Machine-learning estimates, not calculations

BaMoO4(001) [I4_1/a] deposited on LiOH(001) [P4/nmm] / ML-predicted r2SCAN+rVV10 / ideal work of separation (W_sep) 0.35 J/m^2
Co2MnSn(100) [Fm-3m] deposited on NbRu(101) [P4/mmm] / ML-predicted r2SCAN+rVV10 / ideal work of separation (W_sep) 4.67 J/m^2
ZrSiS(001) [P4/nmm] deposited on Y3TaO7(100) [C222_1] / ML-predicted r2SCAN+rVV10 (remark: this method failed a lab check: work of separation) / ideal work of separation (W_sep) 0.6 J/m^2
TiSi2(010) [Cmcm] deposited on Nb3B2(100) [P4/mbm] / ML-predicted r2SCAN+rVV10 / ideal work of separation (W_sep) 4.17 J/m^2
CaMg2Bi2(0001) [P-3m1] deposited on MoTe2(0001) [P6_3/mmc] / ML-predicted r2SCAN+rVV10 / ideal work of separation (W_sep) 0.38 J/m^2
W5Si3(110) [I4/mcm] deposited on Bi(01-12) [R-3m] / ML-predicted r2SCAN+rVV10 / ideal work of separation (W_sep) 2.19 J/m^2
MoP(10-11) [P-6m2] deposited on TiSi(110) [Pnma] / ML-predicted r2SCAN+rVV10 / ideal work of separation (W_sep) 3.13 J/m^2
SrGa2Te4(110) [Cccm] deposited on Ca3AsN(110) [Pnma] / ML-predicted r2SCAN+rVV10 / ideal work of separation (W_sep) 1.22 J/m^2
P42/mnm TaO2(100) on I4/mmm Sr4P2O(101) / ML-predicted r2SCAN+rVV10 (remark: this method failed a lab check: work of separation) / ideal work of separation (W_sep) 0.98 J/m^2
Te2O5(100) [P2_1] deposited on Y2SiO5(11-1) [C2/c] / ML-predicted r2SCAN+rVV10 / ideal work of separation (W_sep) 1.49 J/m^2
R-3m Ti5Al2C3(0001) on Fm-3m Pd(100) / ML-predicted r2SCAN+rVV10 / ideal work of separation (W_sep) 5.49 J/m^2
Hf2Ge(211) [I4/mcm] deposited on RbLuSe2(0001) [R-3m] / ML-predicted r2SCAN+rVV10 (remark: this method failed a lab check: work of separation) / ideal work of separation (W_sep) 0.34 J/m^2